Values estimated by a neural network for materials that may not exist (not first-principles results):

formula, space group, system, method, remark, result
Pd5In3/AlSb(001), -, -, ML-r²SCAN, -, interface energy per unit area 0.26 J m⁻²
"Zn0.25Cd0.75S0.3125Te0.6875/CdSe0.6875Te0.3125 heterojunction, coherently strained to (001)-oriented ZnTe", -, -, ML-HSE06 + SOC, this method failed a lab check, conduction-band offset (CdSe0.6875Te0.3125 minus Zn0.25Cd0.75S0.3125Te0.6875) -0.33 eV
tantalum vanadium carbide Ta5VC6, C2/m, (10-1) surface, ML-r2SCAN+rVV10, -, work function Φ 3.72 eV
LaScP2Pt2, P4332, -, ML-r²SCAN, -, intrinsic resistivity at 300 K 72 micro-ohm cm
Y2Au2Ga3, C2/m, -, ML-r²SCAN, -, plasma frequency ω_p 4.10 eV
Na2BeSiS4, I-4, Be_S, ML-r2SCAN with HSE06 band edges, further charges may be stable, charge-state transition level (0/-1) referenced to the VBM 3.22 eV
rubidium selenide Rb2Se2, P-62m, N_Se, ML-DD-RSH-CAM, further charges may be stable, charge-state transition level (0/-1) referenced to the VBM 2.90 eV
amorphous In21Ge64Se15, -, -, ML-r2SCAN+rVV10, a learned potential made the glass, modulus of elasticity 62 GPa
Ga7Te10(01-12) [R32] on a CdSe(110) [F-43m] substrate, -, -, ML-r2SCAN+rVV10 with HSE06 band edges, -, valence-band offset (Ga7Te10 minus CdSe) 0.79 eV
GaSr8Al11O24Se2, P-4, (101) surface, ML-r²SCAN, -, surface energy σ 1.22 J m⁻²
Co(0001)/rutile-structured TiO2(100), -, -, ML-r2SCAN+rVV10, this method failed a lab check, W_sep 1.08 J m⁻²
radium vanadium oxide RaV2O6, Pnma, -, ML-r²SCAN, -, formation enthalpy -2.82 eV per atom